Approximate values: calculated results with some random noise added.

When F_{O}-F_{O} in wurtzite BeO (remark: F_O–F_O(-3) may not be converged) is treated with approximate hybrid DFT (HSE06), the binding energy Eb (F_{O}′′ + F_{O}′ → (F_{O}-F_{O})′′′, positive = bound) is about 1.69 eV.
The entry for Zn_{Al}-V_{Al} in Al1 N1 (remark: Zn_Al–v_Al can rearrange into a lower defect; v_Al can rearrange into a lower defect) records the approximate DFT (r2SCAN) binding energy Eb (Zn_{Al}′ + V_{Al}^• → (Zn_{Al}-V_{Al})^×, positive = bound) as about 0.6 eV.
In the approximate hybrid DFT (HSE06) description of Si_{Hf}-Ti_{Hf} in zircon-type HfSiO4 (remark: Si_Hf–Ti_Hf(-4) may not be converged), the binding energy Eb (Fermi energy at the conduction band edge, positive = bound) is -0.50 eV.
If approximate PBE0 is used for Zr_{Si}-O_{i} in quartz (SiO2) (P3_221, #154), the resulting binding energy Eb (Zr_{Si}^× + O_{i}^• → (Zr_{Si}-O_{i})^•, positive = bound) is about 0.65 eV.
The binding energy Eb (Be_{B}′ + V_{N}^• → (Be_{B}-V_{N})^×, positive = bound) obtained with approximate hybrid DFT (HSE06) for Be_{B}-V_{N} in c-BN (remark: v_N can rearrange into a lower defect) is about 1.27 eV.
This section concerns Ca_{Hf}-Sn_{Hf} in monoclinic HfO2 (remark: some electrons of Ca_Hf–Sn_Hf(-4) may be the host's own), whose binding energy Eb (Ca_{Hf}′′ + Sn_{Hf}′′ → (Ca_{Hf}-Sn_{Hf})′′′′, positive = bound) in approximate DFT (r2SCAN) is -0.7 eV.
